A fitted model's guesses (not calculations).

Sr4InGa3 (Pmm2) | ML-DFT (r2SCAN) | ΔEf: -0.48 eV atom⁻¹